# Estimates from a network trained on simulations for known or invented materials

| Formula | Symmetry | Functional | Fermi-level density of states [per eV per atom] |
|---|---|---|---|
| Ca2LaN2 | R-3m | ML-r2SCAN+rVV10 | 0.199 |
| Zr32O3 | P2/m | ML-r²SCAN | 0.70 |
| Ag₂PtGe₂ | C2/m | ML-r²SCAN | 0.275 |
| Hf₂TiNiAg₂Al₃ | Amm2 | ML-r²SCAN | 0.433 |